Machine-learning estimates, not calculations

film of DyH₂ (111) (Fm-3m) on RbYS₂ (10-14) (R-3m) by ML-r2SCAN+rVV10 (remark: this method failed a lab check: work of separation) => interfacial work of separation 0.6 J/m^2
Fm-3m Ni(100) on R3m RbIO3(11-20) by ML-r2SCAN+rVV10 (remark: this method failed a lab check: work of separation) => interfacial work of separation 1.9 J/m^2